Q: What does ML-HSE06 on a learned potential's paths give for migration of the Sb vacancy in Sb2TeS5 [Cmcm] (ion charge: 1, path: the easiest)?
A: The migration energy is 0.7 eV.

Q: What does ML-r²SCAN on a learned potential's paths give for migration of the H vacancy in KH4B5C2O8 [Pma2] (ion charge: 2, path: the easiest)?
A: The migration energy is 0.9 eV.

Task: estimate the ML-r²SCAN on a learned potential's paths result for interstitial Ba diffusion in barium aluminum niobate [Fm-3m] (ion charge: 2, path: the easiest).
Answer: migration energy 0.7 eV

Task: estimate the ML-r²SCAN on a learned potential's paths result for Br migration by the interstitial mechanism in DyBr3 [Pnma] (charge: -1, path: the easiest).
Answer: migration energy 0.1 eV